Surrogate-model predictions

Crystal; Method; Work of separation [J/m²]
Cmcm ZrGe2(010) on P21212 Pd7Se4(100); ML-predicted r2SCAN+rVV10; 2.9
P-62m Pd2Ge(10-10) on P63/mmc Sr(10-11); ML-predicted r2SCAN+rVV10; 2.2